Approximate values: calculated results with some random noise added.

Density functional theory with approximate DFT (r2SCAN) puts the interfacial segregation energy relative to bulk In0.25Ga0.75As for the hydrogen interstitial at the interface between In0.25Ga0.75As and the GaAs(001) substrate (1.56 x 10^14 cm^-2) at 0.05 eV.
Approximate hybrid DFT (HSE06) puts the interfacial segregation energy relative to bulk Al0.25Ga0.75N for Be replacing Al or Ga at the interface of Al0.25Ga0.75N grown on GaN(0001) (2.85 x 10^14 cm^-2) at about -0.08 eV.
The approximate DFT (r2SCAN) functional places the upper bound for the barrier height of long-range 3-D migration for Al(i) diffusion in zircon-type HfSiO4 (q=+3) at about 2.32 eV.
With approximate DFT (r2SCAN), the segregation energy at the most favorable site for W solute in Pt at 750 K is -0.41 eV.
Q: What is the approximate r2SCAN+rVV10 with HSE06 band edges Ev(ZnF2) - Ev(ZnTe) for tetragonal ZnF2(110) on a zinc-blende ZnTe(110) substrate? A: -4.46 eV.
Note that the approximate hybrid DFT (HSE06) binding energy Eb (n-type limit, EF = Ec, energy released on pairing) for substitutional N on the O site paired with substitutional Cl on the O site in α-Al2O3 (remark: the host may rearrange around Cl_O(-1)) is 0.1 eV.
For cubic InP(110) on a tetragonal BaTiO3(100) substrate, we find the approximate r2SCAN+rVV10 with HSE06 band edges Ev(InP) - Ev(BaTiO3) to be about 1.94 eV.
Based on approximate DFT (r2SCAN), the grain boundary segregation energy per defect for the Ru (10-11) GB with O_i at site 1 in a 2× cell is estimated at about -0.7 eV.
If you need the barrier to long-range migration in three dimensions for B(i) diffusion in zinc telluride ZnTe (q=-1), approximate DFT (r2SCAN) gives 0.51 eV.
For an In0.875Ga0.125As0.375P0.625/InAlAs (56.25% In) heterostructure, coherently strained to (001)-oriented InP, we find the approximate HSE06 with spin–orbit coupling Ec(In0.5625Al0.4375As) - Ec(In0.875Ga0.125As0.375P0.625) to be 0.34 eV.
The acceptor ionization energy (0/−1) obtained with approximate DFT (r2SCAN) for Sc on Hf's site next to Sr on Hf's site in HfO2 (Pca21) is about 0.37 eV.
For Al on Ge's site next to a vacancy of O in rutile GeO2 (P42/mnm), we find the approximate DFT (r2SCAN) metastable acceptor ionization energy (0/−1) to be 2.04 eV.
